Predictions of a model fitted to DFT for materials that may not exist (not first-principles results)

- Sr3HfY2O9 (space group P-3m1), (01-12) surface plane: ML-r2SCAN meta-GGA work function 5.22 eV